monoclinic MnO₈P₂Zn₂ in No. 14
functional: ML-r2SCAN
ε_inf: 2.82

Ni₃Be/amorphous ZrO₂, with 7 interfacial O atoms per nm²
functional: ML-r2SCAN
remark: a learned potential made the glass
unrelaxed Wad: 3.56 J/m^2

crystalline Nb₃Mo/amorphous HfO₂
functional: ML-r2SCAN
remark: a learned potential made the glass; this method failed a lab check
effective work function: 3.82 eV

tetragonal Ga₃MoO₁₃Pd₂Y in No. 137
functional: ML-r2SCAN
bulk modulus B: 218 GPa

amorphous Si-H-N-C (24 at.% H, 15 at.% N and 12 at.% C, balance Si, 2.032 g/cc)
functional: ML-r²SCAN+rVV10
remark: a learned potential made the glass
Young's modulus: 89 GPa

orthorhombic MgRu₅Sc₆ in No. 71
functional: ML-r2SCAN
estimated bandgap: 0.00 eV

cubic Co₆PtTh₂(110) surface in No. 225
functional: ML-r2SCAN
electron work function: 3.72 eV

junction between β-Al₁.₅In₀.₂₅Ga₀.₂₅O₃ and β-Al₀.₂₅In₀.₂₅Ga₁.₅O₃, pseudomorphic on β-Al₀.₇₅In₀.₂₅GaO₃(010)
functional: an ML model of a dielectric-dependent hybrid+SOC
remark: this method failed a lab check
VBO (β-Al₁.₅In₀.₂₅Ga₀.₂₅O₃ relative to β-Al₀.₂₅In₀.₂₅Ga₁.₅O₃): -0.22 eV

rhombohedral As₂GeSe₄ in No. 166, nickel interstitial
functional: an ML model of the study of a defect (r²SCAN+rVV10, against HSE06's band edges)
remark: further charges may be stable
ΔHf of the defect at EF = E_VBM + Eg/2 in its most favorable growth limit: 1.03 eV

tetragonal CCa₃Ni₂O₁₀W in No. 141
functional: ML-HSE06
estimated bandgap: 3.89 eV

DyGaI3Br in P21/c, (100) surface
functional: ML-r²SCAN+rVV10
surface energy per unit area: 0.14 J/m^2

β-Al0.25In0.25Ga1.5O3/β-Al0.5Ga1.5O3 on β-Al1.25Ga0.75O3(001)
functional: an ML model of a dielectric-dependent hybrid+SOC
remark: this method failed a lab check
VBO (β-Al₀.₂₅In₀.₂₅Ga₁.₅O₃ relative to β-Al₀.₅Ga₁.₅O₃): 0.06 eV

triclinic BeGeN₂ in No. 2
functional: ML-HSE06
estimated bandgap: 4.59 eV

cubic GeLiRuV in No. 216, neutral germanium-site vacancy, Ge-rich
functional: ML-r2SCAN
defect formation enthalpy ΔHf: 3.97 eV

ScNi2Ga on InP(001)
functional: ML-r2SCAN
interfacial energy: -0.29 J/m^2

trigonal CdCuSb₂Sr in No. 156
functional: ML-r2SCAN
formation energy per atom: -0.51 eV atom⁻¹

MnPt4Ge in C2/m
functional: ML-r2SCAN
G-modulus: 53 GPa

orthorhombic NaVOF₄·H₂O in No. 33
functional: ML-r2SCAN
CBM effective mass: 23.4 m_e

Zr₃AlN(001) on CaCrO₄(110)
functional: ML-r²SCAN+rVV10
remark: this method failed a lab check
work of separation: 3.24 J/m^2

orthorhombic F₄MgSr(010) surface in No. 63, from the bulk band edges
functional: ML-HSE06
ionisation energy: 9.89 eV

Fm-3m K2SnCl6(111) on I-42d CuInS2(110), fit 2
functional: ML-r²SCAN+rVV10
remark: this method failed a lab check
work of separation: 0.30 J/m^2

Im-3m W(111) on Amm2 La4O4Se3(100)
functional: ML-r²SCAN+rVV10 with HSE06 band edges
remark: this method failed a lab check
n-SBH: 0.54 eV

PtP₂(100) contacted by NdSb(100)
functional: ML-r²SCAN+rVV10 with HSE06 band edges
remark: this method failed a lab check; 4f levels left out
n-SBH: 0.96 eV

Ni(111)/Mo-terminated MoC(0001) (tungsten carbide structure)
functional: ML-r²SCAN+rVV10
remark: this method failed a lab check
work of separation: 5.02 J/m^2

monoclinic AlN₂Zr₄ in No. 12
functional: ML-r²SCAN+rVV10
bulk modulus B: 160 GPa

hexagonal Sr in No. 194, Sc as a dilute alloying solute
functional: ML-r2SCAN
enthalpy of solution from the pure element: 0.85 eV

rhombohedral LaAlO₃(01-12) on AlInAs₂(001) [zincblende (100)]
functional: ML-r²SCAN+rVV10
remark: this method failed a lab check
work of separation: 1.25 J/m^2

orthorhombic AsLu₅S₄ in No. 71
functional: ML-r2SCAN
formation energy per atom: -2.04 eV atom⁻¹

amorphous Si₀.₁₁As₀.₆₂Te₀.₂S₀.₀₇
functional: an ML model of a learned potential
dens.: 4.42 g/cm³

Li₃NbO₄(100) grown on t-HfO₂(001)
functional: ML-r²SCAN+rVV10 with HSE06 band edges
VBO (Li₃NbO₄ relative to HfO₂): 0.34 eV

orthorhombic Ba₂Ga₅Pd₃ in No. 72
functional: ML-r2SCAN
plasma energy ħω_p: 2.97 eV

monoclinic MgRb₆S₁₂Sc₄Ti(131) surface in No. 10
functional: ML-r2SCAN
ionisation energy: 4.41 eV